Surrogate-model predictions

crystal & symmetry & case & theory & migration barrier [eV] \\
\hline
Al2O3 & R-3c & Co migration by the interstitial mechanism, corundum, charge 0 & ML-r2SCAN & 1.7 \\